Approximate values from a learned model for possibly hypothetical materials (not calculations).

Crystal	Symmetry	Theory	Effective mass of electrons [m_0]
orthorhombic Hg₂PO₃F (dimercury(I) monofluorophosphate)	#72	ML-r²SCAN	0.45
trigonal C₂Cs₃NaO₆	#164	ML-r²SCAN	0.66
Rb2Na(O2)Cl4	I4/mmm	ML-r2SCAN+rVV10	7.9
C16H11NOS	Cc	ML-r2SCAN+rVV10	5.9
C12H16O3S	P21	ML-r2SCAN+rVV10	6.7
monoclinic AgBiSe₂	#6	ML-r²SCAN	0.233
monoclinic PdS₃Sn	#12	ML-r2SCAN+rVV10	0.50
monoclinic BaH₆IrLaTe	#10	ML-r²SCAN	0.83
monoclinic Al₅In₂O₂₈P₆W	#8	ML-r2SCAN+U	3.9
KAgGa2Br8	P-3	ML-r2SCAN+rVV10	0.39
orthorhombic AsBr₂K₅S₄	#38	ML-r²SCAN	1.32
triclinic Dy₁₃Lu₃O₂₄	#1	ML-r²SCAN	0.51
AgCO3	C2/c	ML-r²SCAN	3.3
tetragonal Fr₅Mo₄O₁₆Y	#88	ML-r²SCAN	3.3
orthorhombic AlCsCuF₆	#62	ML-r²SCAN	15.7
monoclinic Co₃CrIMgO₁₀	#11	ML-r²SCAN	8.4